Surrogate-model predictions

Nb on Al's site next to a vacancy of O in alpha-Al2O3 (space group R-3c) was studied in ML-estimated HSE (remark: shallow levels aren't counted), where its (1+/2+) level relative to the valence band maximum equals 3.57 eV.
Ca on Hf's site next to Ca on Hf's site in monoclinic HfO2 (space group P21/c) was studied in ML-predicted HSE (remark: shallow levels aren't counted), where its (1−/0) level relative to the valence band maximum equals 1.07 eV.
Within ML-HSE, Vac_Ga-C_O in beta-Ga2O3 (space group C2/m, no. 12) (remark: shallow levels aren't counted) is found to have a (3−/1−) level relative to the valence band maximum of 4.07 eV.
Within estimated HSE, Fe_i-Vac_O in alpha-quartz SiO2 (remark: shallow levels aren't counted) is found to have a (0/1+) level relative to the valence band maximum of 4.53 eV.
Fe_i-C_i in cubic C (space group Fd-3m, no. 227) was studied in surrogate HSE (remark: shallow levels aren't counted), where its (1−/0) level relative to the valence band maximum equals 4.08 eV.
Mo_Zn-As_Zn in wurtzite ZnO (space group P6_3mc, no. 186) was studied in ML-estimated HSE (remark: shallow levels aren't counted), where its (4+/5+) level relative to the valence band maximum equals 0.53 eV.
Within ML-predicted HSE, Mo_B-B_N in h-BN (remark: shallow levels aren't counted) is found to have a (1−/0) level relative to the valence band maximum of 3.84 eV.
Ni_i-In_i in bixbyite In2O3 was studied in estimated HSE (remark: shallow levels aren't counted), where its (0/1+) level relative to the valence band maximum equals 2.59 eV.
Within estimated HSE, Na_i-Te_Si in diamond cubic Si (space group Fd-3m, no. 227) (remark: shallow levels aren't counted) is found to have a (2+/3+) level relative to the valence band maximum of 0.23 eV.
Al on Ga's site next to As on Ga's site in wurtzite GaN (space group P63mc) was studied in ML-estimated HSE (remark: shallow levels aren't counted), where its (0/2+) level relative to the valence band maximum equals 2.47 eV.
Sc_Si-Pd_C in 4H-SiC was studied in surrogate HSE (remark: shallow levels aren't counted), where its (1+/2+) level relative to the valence band maximum equals 0.44 eV.
Within ML-HSE, Cl_i-Be_i in m-ZrO2 (remark: shallow levels aren't counted) is found to have a (2+/3+) level relative to the valence band maximum of 2.05 eV.